Approximate values: calculated results with some random noise added.

Estimated ΔEm for 3D migration for diffusion of the N_P-v_P complex in zinc-blende gallium phosphide (F-43m, No. 216, singly positive) (remark: At the lowest form or the saddle a carrier is only weakly bound, and spreads over much of the supercell) (approximate HSE06): about 2.57 eV.
For a system consisting of interstitial ruthenium (Ru_i) diffusion in bixbyite yttrium oxide (Ia-3, No. 206, doubly positive) (remark: At the highest saddle the closed shell isn't the lowest electronic state; If the spin changes on the way, to 2 unpaired electrons, the barrier in r2SCAN could be as low as 3.00 eV; If the spin changes on the way, to 2 unpaired electrons, the barrier in HSE06 could be as low as 3.08 eV; If the spin changes on the way, to 4 unpaired electrons, the barrier in r2SCAN in the smaller cell could be as low as 3.35 eV), the approximate r²SCAN ΔEm for 3D migration is 3.56 eV.
Note that the approximate r²SCAN migration energy in the (0 0 1) plane for diffusion of the S_O-v_O complex in rhombohedral lithium tantalate (R3c, No. 161, doubly positive) (remark: The lowest form's or the saddle's largest moves, in the smaller cell and then in HSE06, add up to over 0.8 Å, so HSE06's value is less sure) is 1.75 eV.
The approximate r²SCAN value of the ΔEm for 3D migration for interstitial nitrogen (N_i) diffusion in α-quartz germanium dioxide (P3121, No. 152, singly negative) is 1.9 eV.
In the approximate r²SCAN description of Fe migration by the interstitial mechanism in SiC (P63mc, 4H, charge 0, unpaired electrons: 2), the migration energy in the (0 0 1) plane is 2.46 eV.
Based on approximate HSE06, the ΔEm for 3D migration for interstitial silver (Ag_i) diffusion in zinc-blende ZnSe (F-43m, No. 216, singly positive) is estimated at about 0.54 eV.
The approximate r²SCAN data give the energy barrier for migration along [0 0 1] for interstitial silver (Ag_i) diffusion in β-silicon nitride (P63/m, No. 176, singly positive) as 0.09 eV.
